ML estimates for known or invented materials (not first-principles results):

Calculations on amorphous Ga64Mg27Al9 oxynitride with 31% N with ML-HSE06 (remark: a learned potential made the glass) yield an estimated E_gap (incl. tail states) of 3.26 eV.

With ML-r2SCAN, we obtain for the calcium titanium oxide Ca₆TiO₁₂ (R-3) a bulk modulus of 105 GPa.